Properties predicted by machine learning for possibly hypothetical materials

Task: estimate the ML-r2SCAN+rVV10 result for AlAuTe2 (Cc).
Answer: shear modulus 13.4 GPa

Task: estimate the ML-r2SCAN meta-GGA result for the amorphous SiO2/HfO2 interface modified by an oxide layer of 50 at.% Gd and 50 at.% Mo on a cation basis (remark: a learned potential made the glass; this method failed a lab check; the HfO2 is largely crystalline).
Answer: threshold shift -0.275 V

Q: What does ML-r2SCAN meta-GGA give for the PdCoF6(01-12) surface (R-3) (from the bulk band edges)?
A: The ionization energy is 8.37 eV.

Task: estimate the ML model of a dielectric-dependent hybrid+SOC result for the LaGa0.75Sc0.25O3–LaScO3 heterointerface, pseudomorphic on SrHf0.75Ti0.25O3(001) (remark: this method failed a lab check).
Answer: hole barrier from the first layer into the second 0.01 eV

Task: estimate the ML-HSE06 hybrid DFT result for Lu4Ba3O9 (R32).
Answer: electronic permittivity 3.77

Task: estimate the ML-r2SCAN+rVV10 result for CaY2Bi2 (Cmc21).
Answer: bulk modulus 47.7 GPa

Task: estimate the ML-HSE06+SOC result for the Al0.3125Ga0.6875As0.9375P0.0625–Si0.875Ge0.125 heterointerface, pseudomorphic on Ge(110) (remark: this method failed a lab check).
Answer: hole barrier from the first layer into the second -0.20 eV

Q: What does ML-HSE06 hybrid DFT give for the (10-4) surface of Ca8C6SeO19 (P21) (from the bulk band edges)?
A: The ionization energy is 5.64 eV.

Q: What does ML-HSE06 hybrid DFT give for cesium scandium double molybdate (R3m)?
A: The estimated band gap is 5.25 eV.

Task: estimate the ML-r2SCAN meta-GGA result for Rb2CdCr2O8·2H2O (P-1) (remark: without LO-TO splitting).
Answer: highest zone-center phonon 3475 cm⁻¹

Task: estimate the ML-r2SCAN+rVV10 result for Ir(100) covered by Au(111) (remark: this method failed a lab check).
Answer: work of separation 3.59 J/m²

Task: estimate the ML-r2SCAN+rVV10 result for Sb(N3)3 (P-1).
Answer: electron effective mass 1.52 electron masses